Machine-learning estimates, not calculations

Calculations on the Ru_{Si}–S_{C} complex in 4H-CSi with estimated HSE06 yield an Eb (Ru_{Si}^{•} + S_{C}^{••} ⇌ (Ru_{Si}–S_{C})^{•••}, positive if bound) of -0.57 eV. Calculations on interstitial H next to interstitial K in HfO2 [Pca21] with surrogate HSE06 yield an Eb (Fermi level at the conduction band minimum, positive if bound) of -0.33 eV. With ML-HSE06, we obtain for the Ge_{Ga}–Cl_{i} complex in wurtzite GaN [P63mc, #186] an Eb (Ge_{Ga}^{•} + Cl_{i}′ ⇌ (Ge_{Ga}–Cl_{i})^{×}, positive if bound) of 0.59 eV.